Estimated by a model fitted to DFT

BaS3(001) on top of AgYTe2(001) by ML-estimated r2SCAN+rVV10 -> work of separation 0.93 J/m²
Pnma TiSi(210) on P63/mmc BaAgSb(10-10) by ML-estimated r2SCAN+rVV10 (remark: this method failed a lab check: work of separation) -> work of separation 1.04 J/m²
Ir(111) on a TaN-terminated ε-Fe2N-type Ta2N(10−11) substrate by ML-estimated r2SCAN+rVV10 (remark: this method has passed no lab check, and failed one on pairs that react) -> work of separation 3.93 J/m²
YB2(10-11) on top of UO3(110) by ML-estimated r2SCAN+rVV10 (remark: this method failed a lab check: work of separation) -> work of separation 2.21 J/m²
WSi2(001) on top of Al(111) by ML-estimated r2SCAN+rVV10 -> work of separation 2.43 J/m²
Cu3Au(111) on a Sr-terminated cubic perovskite-type SrVO3(001) substrate by ML-estimated r2SCAN+rVV10 (remark: this method has passed no lab check, and failed one on pairs that react) -> work of separation 1.09 J/m²
Ag2F(10-10) on top of ZrGe(001) by ML-estimated r2SCAN+rVV10 -> work of separation 2.15 J/m²
Ni2In3(0001) on top of Cu2SnTe3(101) by ML-estimated r2SCAN+rVV10 -> work of separation 1.54 J/m²
Im-3m Ra(110) on P4/nmm LaOF(101) by ML-estimated r2SCAN+rVV10 (remark: this method failed a lab check: work of separation) -> work of separation 0.55 J/m²
TiAl(101) on top of LaSF(001) by ML-estimated r2SCAN+rVV10 (remark: this method failed a lab check: work of separation) -> work of separation 1.38 J/m²
LaH2(111) on top of NiSb2(010) by ML-estimated r2SCAN+rVV10 -> work of separation 1.52 J/m²
P-3m1 Mg3Sb2(0001) on Fd-3m Mg2GeO4(111) by ML-estimated r2SCAN+rVV10 -> work of separation 1.87 J/m²